Neural-network predictions for possibly hypothetical materials (not simulated directly)

La2TbTiO6 (Ibca) by ML-HSE06 hybrid DFT (remark: 4f levels left out) => estimated band gap Eg 2.31 eV
As1 Sb1 Se3 (P2_1/c) by ML-HSE06 hybrid DFT => estimated band gap Eg 1.75 eV
Al1 Be1 In1 S4 (I-4) by ML-HSE06 hybrid DFT => estimated band gap Eg 3.57 eV
Cl12 K4 Lu1 P1 (I-4m2) by ML-HSE06 hybrid DFT => estimated band gap Eg 2.84 eV
Be1 K1 S3 Sc1 (Cmcm) by ML-HSE06 hybrid DFT => estimated band gap Eg 3.04 eV
Li1 Na1 Se4 Y2 (P2/m) by ML-HSE06 hybrid DFT => estimated band gap Eg 2.38 eV
C22H30NiS4 (P-1) by ML-HSE06 hybrid DFT => estimated band gap Eg 2.45 eV
Sr(PF6)F (P-1) by ML-HSE06 hybrid DFT => estimated band gap Eg 9.18 eV
Ag1 I3 K1 Tl1 (R-3) by ML-DD-r2SCANH with spin-orbit coupling => estimated band gap Eg 3.93 eV
Ir4 Sn5 (P-4c2) by ML-HSE06 hybrid DFT => estimated band gap Eg 0.00 eV
O1 Si2 (Cmcm) by ML-HSE06 hybrid DFT => estimated band gap Eg 0.80 eV
Au2 I6 Te1 (C2/c) by ML-HSE06 hybrid DFT => estimated band gap Eg 1.61 eV
As1 K3 S3 (P2_13) by ML-HSE06 hybrid DFT => estimated band gap Eg 3.66 eV
Cs2 La2 Se6 Zr1 (C2/m) by ML-HSE06 hybrid DFT => estimated band gap Eg 2.50 eV
Ca2 Cl5 In1 (I4/mcm) by ML-HSE06 hybrid DFT => estimated band gap Eg 4.42 eV
Au1 C2 Cl12 F2 Ga1 (P-1) by ML-HSE06 hybrid DFT => estimated band gap Eg 2.56 eV
InHf2Te4 (P2/m) by ML-HSE06 hybrid DFT => estimated band gap Eg 0.00 eV
Na1 Nb1 O6 Pb1 Sr1 (F-43m) by ML-HSE06 hybrid DFT => estimated band gap Eg 3.40 eV
CrMn2GaN (P4/mmm) by ML-HSE06 hybrid DFT => estimated band gap Eg 0.00 eV
Ca3 Mg2 Te9 Zn4 (R-3) by ML-DD-r2SCANH with spin-orbit coupling => estimated band gap Eg 2.42 eV
Bi2 Cu1 Se2 (P2_1/m) by ML-HSE06 hybrid DFT => estimated band gap Eg 0.00 eV
Eu1 F6 Fr2 Sr1 (Fm-3m) by ML-HSE06 hybrid DFT => estimated band gap Eg 2.30 eV
TaCuSeS6 (P4mm) by ML-HSE06 hybrid DFT => estimated band gap Eg 1.01 eV
Co3Au2Bi3 (Cmcm) by ML-HSE06 with spin-orbit coupling => estimated band gap Eg 0.00 eV
Cu1 Ni1 P1 (F-43m) by ML-HSE06 hybrid DFT => estimated band gap Eg 0.00 eV
BaNd2Zr3O10 (Cmcm) by ML-HSE06 hybrid DFT (remark: 4f levels left out) => estimated band gap Eg 5.12 eV
Bi2 Cl1 O4 Tm1 (P1) by ML-GW (G0W0 from r2SCAN) (remark: 4f levels left out) => estimated band gap Eg 3.26 eV
Mg1 O4 Rb1 V1 (Pnma) by ML-HSE06 hybrid DFT => estimated band gap Eg 5.36 eV
Cu1 K2 N6 O12 Sr1 (Fmmm) by ML-HSE06 hybrid DFT => estimated band gap Eg 2.64 eV
Mg2 O3 Sr1 (P-1) by ML-GW (G0W0 from HSE06) => estimated band gap Eg 6.51 eV
Ag(C8H6ON4Se)(PF6) (Cm) by ML-HSE06 hybrid DFT => estimated band gap Eg 2.73 eV
Si2 Te1 (Cmcm) by ML-HSE06 hybrid DFT => estimated band gap Eg 0.00 eV